Estimates for ideal, clean interfaces

{"formula": "TbMg(111)/Re(10-10) stack", "xc": "estimated r2SCAN+rVV10", "work of separation [J/m²]": 3.57}